ML estimates for real and hypothetical materials (not simulated directly)

According to ML-G0W0 with spin-orbit coupling, BaSr3CeO6 [R-3c] has an estimated energy band gap of 4.88 eV.